Machine-learning estimates, not calculations

ML-predicted r²SCAN+rVV10 gives I-42m V3S(100) on P42/mnm zinc fluoride (110) (remark: this method failed a lab check: work of separation) a work of separation of 1.63 J/m².
ML-predicted r²SCAN+rVV10 predicts that P6/mmm titanium diboride (10-12) on Pm-3m ScPt3(100) has a work of separation of 4.65 J/m².
ML-predicted r²SCAN+rVV10 gives Fm-3m sodium chloride (100) on Pm-3m thallium bromide (100) a work of separation of 0.17 J/m².
ML-predicted r²SCAN+rVV10 gives I41/amd tungsten monoboride (112) on Pnma zirconium monogermanide (010) a work of separation of 3.16 J/m².
ML-predicted r²SCAN+rVV10 gives Fm-3m neodymium monosulfide (100) on P213 ruthenium monosilicide (100) (remark: this method failed a lab check: work of separation) a work of separation of 2.17 J/m².
ML-predicted r²SCAN+rVV10 gives Fm-3m scandium antimonide (100) on P4/nmm thorium oxysulfide (001) (remark: this method failed a lab check: work of separation) a work of separation of 1.14 J/m².
ML-predicted r²SCAN+rVV10 gives P4/mmm CuAu(101) on I4/mmm indium(101) a work of separation of 1.81 J/m².
ML-predicted r²SCAN+rVV10 predicts that I41md tantalum arsenide (101) on Cmcm scandium monosilicide (111) has a work of separation of 2.37 J/m².
ML-predicted r²SCAN+rVV10 gives I41/amd yttrium disilicide (001) on I-42d CuPN2(101) (remark: this method failed a lab check: work of separation) a work of separation of 2.48 J/m².
ML-predicted r²SCAN+rVV10 predicts that Fm-3m thorium(111) on P-3m1 hafnium ditelluride (0001) has a work of separation of 1.3 J/m².
ML-predicted r²SCAN+rVV10 predicts that P4/mmm FeNi(001) on Im-3m Fe(100) has a work of separation of 5.05 J/m².
ML-predicted r²SCAN+rVV10 gives P63/mmc lanthanum(0001) on Pm-3m TbMg(110) a work of separation of 1.54 J/m².
ML-predicted r²SCAN+rVV10 predicts that Pm-3m PrCd(110) on P63/mmc Ti2GaN(10-10) has a work of separation of 1.7 J/m².
ML-predicted r²SCAN+rVV10 gives Pm-3m VTc(110) on R3m zirconium dichloride (0001) (remark: this method failed a lab check: work of separation) a work of separation of 0.32 J/m².
ML-predicted r²SCAN+rVV10 predicts that P-62m CaAgAs(10-10) on F-43m BeSe(111)A has a work of separation of 1.16 J/m².
ML-predicted r²SCAN+rVV10 predicts that P63/mmc ruthenium(10-10) on P4/nmm tin monoxide (001) (remark: this method failed a lab check: work of separation) has a work of separation of 2.02 J/m².
ML-predicted r²SCAN+rVV10 gives I4/mmm TaNi2(001) on P21/c Co2Al9(101) a work of separation of 4.17 J/m².
ML-predicted r²SCAN+rVV10 predicts that Sr(111) on Ta2B(101) (CuAl2 structure) (remark: this method has passed no lab check, and failed one on pairs that react) has a work of separation of 2.11 J/m².
ML-predicted r²SCAN+rVV10 gives P63/mmc Lu(10-10) on Pm-3m NbIr3(100) a work of separation of 5.38 J/m².
ML-predicted r²SCAN+rVV10 gives P63/mcm Nb5N6(10-10) on P42/n Nb3Si(100) a work of separation of 4.35 J/m².
ML-predicted r²SCAN+rVV10 gives P63/mmc palladium monotelluride (10-10) on P63/m Ti3Se4(10-10) a work of separation of 1.07 J/m².
ML-predicted r²SCAN+rVV10 predicts that Pmmn Cu3Al(100) on P63/mmc beryllium(0001) has a work of separation of 2.99 J/m².
ML-predicted r²SCAN+rVV10 predicts that Pa-3 palladium diarsenide (100) on Fm-3m titanium nitride (100) has a work of separation of 1.6 J/m².
ML-predicted r²SCAN+rVV10 predicts that Fd-3m YRh2(110) on I4/mmm titanium trialuminide (112) has a work of separation of 3.88 J/m².